Machine-learning estimates, not calculations

Fm-3m GeTe(100) on Fddd InOF(101) / surrogate r2SCAN+rVV10 / W_sep: 0.55 J/m²